SrGe contact to c-BN(110) by ML-r2SCAN meta-GGA => interface energy 3.0 J/m²
PdSn contact to Si(100) by ML-r2SCAN meta-GGA => interface energy 0.7 J/m²
NiAs on Ga2AsP(001) by ML-r2SCAN meta-GGA => interface energy 1.0 J/m²
LaCu2 on β-Ga2O3(100) by ML-r2SCAN meta-GGA => interface energy -3.1 J/m²
Ti2Pd contact to AlSb(001) by ML-r2SCAN meta-GGA => interface energy 0.5 J/m²
MoNi3 contact to ZnS(001) by ML-r2SCAN meta-GGA => interface energy 1.4 J/m²
α-FeSi2 contact to GaP(100) by ML-r2SCAN meta-GGA => interface energy 1.7 J/m²
Yb3Ge5 contact to Cd2SeTe(001) by ML-r2SCAN meta-GGA => interface energy -0.3 J/m²
HfRu contact to AlGaAs2(001) by ML-r2SCAN meta-GGA => interface energy 1.1 J/m²
PdSn on Si(001), with segregated F by ML-r2SCAN meta-GGA => interface energy 0.0 J/m²
HfRh contact to InAs(100) by ML-r2SCAN meta-GGA => interface energy 0.4 J/m²
Hf5Si3 contact to diamond(100) by ML-r2SCAN meta-GGA => interface energy 3.6 J/m²
LaS contact to CdTe(001) by ML-r2SCAN meta-GGA => interface energy -0.1 J/m²
ScNi2Ga contact to β-Ga2O3(100) by ML-r2SCAN meta-GGA => interface energy -2.0 J/m²
Ta5Si3 on AlSb(110) by ML-r2SCAN meta-GGA => interface energy 1.5 J/m²
ScCo on F-terminated diamond(111) by ML-r2SCAN meta-GGA => interface energy -5.1 J/m²
AuSb2 contact to CdSe(000-1) by ML-r2SCAN meta-GGA => interface energy 0.6 J/m²
NiB contact to InGaP2(001) by ML-r2SCAN meta-GGA => interface energy 0.8 J/m²
Ni2Si on N-terminated diamond(001) by ML-r2SCAN meta-GGA => interface energy 3.6 J/m²
W5Si3 contact to InAlP2(110) by ML-r2SCAN meta-GGA => interface energy 1.6 J/m²
CaSi contact to diamond(111) by ML-r2SCAN meta-GGA => interface energy 3.2 J/m²
PtGe2 contact to H-terminated diamond(110) by ML-r2SCAN meta-GGA => interface energy 0.0 J/m²
Hf2Ga3 contact to O-terminated diamond(111) by ML-r2SCAN meta-GGA => interface energy -5.6 J/m²
Ta3Au on Si(111) by ML-r2SCAN meta-GGA => interface energy 0.5 J/m²